These calculated values have been blurred a little, so none is exact

* hexagonal La2O3, H at an interstitial site and one H atom in an interstitial position on neighbouring sites: approximate HSE06 transition level above valence band (0/-2) 3.2 eV